# Properties predicted by machine learning for real and hypothetical materials

[ML-r²SCAN] AgRh2AsTe4 [I-42m], (102) surface: work function = 4.8 eV
[ML-r²SCAN] Zr2VSi2(211) [P4/mbm]: work function = 3.9 eV
[ML-r²SCAN] Li3TiMg4(11-20) [R-3m]: work function = 3.5 eV
[ML-r²SCAN] AcMnZn8Ni6(110) [I212121]: work function = 3.7 eV
[ML-r²SCAN] MnFeGe2 [Cm], (40-1) surface: work function = 4.5 eV
[ML-r²SCAN] Ga2Co24Cu3Ru(01-12) [R3m]: work function = 4.7 eV
[ML-r²SCAN] Li8ZnPd(001) [P4/nmm]: work function = 2.9 eV
[ML-GGA-PBEsol] Sc2CBi [R-3m], (11-20) surface: work function = 3.2 eV
[ML-r2SCAN+rVV10] Pd3SnGe2 [I41/a], (110) surface: work function = 4.6 eV
[ML-r2SCAN+rVV10] InGeSb(001) [C2/m]: work function = 4.5 eV
[ML-r²SCAN] HfSi2(0001) [P6222]: work function = 3.8 eV
[ML-r²SCAN] MnGe6Te4S8(0001) [P-3m1]: work function = 5.3 eV
[ML-r2SCAN+rVV10] SrHgSn(100) [F-43m]: work function = 3.3 eV
[ML-GGA-PBEsol] In7Si21Pt10W(211) [I4mm]: work function = 4.6 eV
[ML-r²SCAN] Sc3CP(221) [Cmcm]: work function = 3.3 eV
[ML-r²SCAN] La2YSi6Tc6(10-10) [P321]: work function = 3.7 eV
[ML-r²SCAN] Nb4AgAlSi4(100) [P4/m]: work function = 4.3 eV
[ML-r²SCAN] SrIrO3(0001) [R-3c]: work function = 4.3 eV
[ML-r²SCAN] Lu2Ru3O7(21-30) [P63/mmc]: work function = 4.2 eV
[ML-r2SCAN+rVV10] CoSeI(001) [Pmmn]: work function = 5.4 eV
[ML-r²SCAN] As9Sn [P4/m], (111) surface: work function = 4.7 eV
[ML-r²SCAN] ZrWN2(001) [Pnma]: work function = 4.2 eV
[ML-r²SCAN] Sc4GaC2Sb(0001) [P-6m2]: work function = 4.7 eV
[ML-r²SCAN] Cr2Sc3W(10-1) [P-1]: work function = 3.1 eV